Predictions of a model fitted to DFT for materials that may not exist.

AsTeO₄Br (P2₁, no. 4)
functional: ML-r²SCAN+rVV10
energy of formation: -1.11 eV/atom

Bi(0001) on AlF3(10−10) (rhombohedral trifluoride structure)
functional: ML-r²SCAN+rVV10 with HSE06 band edges
electron barrier: 2.06 eV

zirconium aluminum silicide (ZrAl₂Si₂) (P3̄m1, no. 164)
functional: ML-PBEsol + SOC
phonon-limited resistivity at 300 K: 17.5 μΩ cm

barium niobium oxide (Ba₄Nb₂O₉) (P6₃/m, no. 176), neutral O vacancy, O-rich
functional: ML-r²SCAN
defect formation energy: 5.75 eV

ordered Sn₀.₇₅Ge₀.₂₅S (Pmn2₁, no. 31)
functional: ML-r²SCAN+U
predicted band gap: 1.01 eV

AuKGeS₄ (P2₁, no. 4), (001) surface plane
functional: ML-r²SCAN+rVV10
ionization energy: 4.76 eV

C(100) [Fd3̄m]/Ti₂AlN(0001) [P6₃/mmc] junction
functional: ML-r²SCAN+rVV10
remark: this method failed a lab check
work of separation: 6.34 J/m²

Si₀.₀₆₂₅Ge₀.₉₃₇₅/Si₀.₂₁₈₇₅Ge₀.₇₈₁₂₅ heterojunction, strained to Si₀.₇₅Ge₀.₂₅ (001)
functional: ML-HSE06 + SOC
remark: this method failed a lab check
electron barrier from the first layer into the second: -0.07 eV

amorphous Sb65Y35 oxynitride with 40% N
functional: ML-HSE
remark: a learned potential made the glass
predicted gap with tail states: 2.82 eV

H₆CN₃ (P4̄, no. 81)
functional: ML-r²SCAN+rVV10
mean electron mass: 1.44 m_e

La₆As₂P₃S (C2/m, no. 12)
functional: ML-GGA-PBEsol
phonon-limited resistivity at 300 K: 24.1 μΩ cm

TiC(100) [Fm3̄m]/YTaO₄(001) [P2/c] contact
functional: ML-r²SCAN+rVV10 with HSE06 band edges
remark: this method failed a lab check
electron barrier: 1.86 eV

CaY8Ni3F32 (C2/m), (100) surface
functional: ML-r²SCAN+U
ionization energy: 8.13 eV

cesium copper uranium sulfide (CsCuUS₃) (Cmcm, no. 63)
functional: ML-HSE
electronic permittivity: 5.17

ML BiOCl supported on PtTe
functional: ML-r²SCAN+rVV10
unrelaxed work of separation: 0.23 J/m²

Rh₂Ni intermetallic (Cmcm, no. 63)
functional: ML-r²SCAN
shear modulus: 114 GPa

ZnNa₂Si₃O₈ (P2₁, no. 4), Na vacancy diffusion, ion charge: 1, path: the easiest
functional: ML-r²SCAN on a learned potential's paths
migration barrier: 0.71 eV

Si₀.₅₆₂₅Ge₀.₄₃₇₅/Si₀.₉₀₆₂₅Sn₀.₀₉₃₇₅ heterojunction, strained to Ge (110)
functional: ML-HSE06 + SOC
remark: this method failed a lab check
electron barrier from the first layer into the second: -0.16 eV

calcium magnesium telluride (Ca₄MgTe₅) (R3̄m, no. 166), calculated at 300 K
functional: ML-r²SCAN+rVV10
isotopically pure lattice thermal conductivity: 4.1 W/(m K)

NaMg2InTe4 (I-42m)
functional: ML-HSEsol
electronic permittivity: 5.39

Fr3BaSr2P19 (P-43m)
functional: ML-r²SCAN+rVV10
remark: without LO-TO splitting
top optical phonon: 489 cm-1

amorphous tantalum aluminum germanium oxide (Ta₀.₅₁Al₀.₃₁Ge₀.₁₈O₂.₁)
functional: ML-r²SCAN with HSE06's shift
remark: a learned potential made the glass; this method failed a lab check
predicted Tauc gap: 4.92 eV

amorphous Ge36As19Sb12Te33
functional: ML-r²SCAN+rVV10
remark: a learned potential made the glass
Young's modulus: 31.7 GPa

Sn₂Mg₂AsN₃ (C2, no. 5)
functional: ML-r²SCAN and r²SCAN+rVV10
static permittivity: 10.8